## MnCoCu₂Tc₃O₅F₁₁ (space group P-1)
ML-r2SCANh results
formation energy: -2.10 eV/atom